Estimates only: a machine-learned model predicted what each named method would give, and no value below is a calculation or measurement. Some random noise has been added.

ML-predicted r2SCAN meta-GGA | the H_i defect at the plane of contact between Sc5Sn3 (relaxed from COD 8104090) and Si (001) (remark: an idealized interface) | segregation energy (minimum dopant energy over interface sites minus its energy within the semiconductor) | -1.69 eV
Note that the ML-predicted HSE06 hybrid DFT defect-pair binding energy (all species neutral, positive for attraction) for the H_Se substitutional defect paired with an added Na atom on top of the layer at nearest-neighbour distance in 1L-MoSe2 is 1.73 eV.
System: Sr on Ge's site next to interstitial Cr in zinc-blende SiGe (F-43m, an ordered alloy); functional: ML-predicted HSE06 hybrid DFT; binding energy (positive if they attract) (between neutral defects): 2.3 eV.
At the ML-predicted HSE06 hybrid DFT level, the binding energy (positive if they attract) (between neutral defects) for Pd on Si's site next to Zr on Si's site in zinc-blende SiGe (F-43m, an ordered alloy) is 1.1 eV.
Property: binding energy (positive if they attract) (between neutral defects); system: the Ag-W pair (Ag_i–W_Si) in zinc-blende Si0.5Ge0.5 (ordered alloy structure); ML-predicted HSE06 hybrid DFT value: about 1.6 eV.
Checked the ML-predicted r2SCAN meta-GGA segregation energy for a substitutional Se atom at the junction of CuAl (relaxed from COD 9017528) and Si (110) (remark: an idealized interface) and got -2.2 eV.
The ML-predicted r2SCAN+rVV10 prediction for the interfacial work of separation (both surfaces relaxed, impurity retained by the one that binds it more strongly) of an overlayer of Pd (111) on SrSnO3 (001) with Zr at an areal density of 4.3 nm^-2 at the buried interface (remark: this method failed a lab check: a work of adhesion's change between two substrates) is about 2.60 J m-2.
Modelling an extra H atom between lattice sites in the interfacial region of PtGe2/Ge (111) (remark: an idealized interface) with ML-predicted r2SCAN meta-GGA, one finds that the segregation energy (energy change on moving the dopant from inside the semiconductor to its most stable interface site) is -0.97 eV.
